{"formula": "BaCdSbF", "sg": "P4/nmm", "xc": "ML-DFT (r2SCAN)", "static k value": 18.1}
{"formula": "Sr2Fe2OTe2F2", "sg": "R3, No. 146", "xc": "ML-r2SCAN and HSE06", "static k value": 14.1}
{"formula": "YO(O3)", "sg": "Pmn21, No. 31", "xc": "ML-r2SCAN+rVV10, with HSE06's ε∞", "static k value": 10.3}
{"formula": "Na2Dy2B2TeO10", "sg": "P21/c, No. 14", "xc": "ML-r2SCANh", "static k value": 9.3}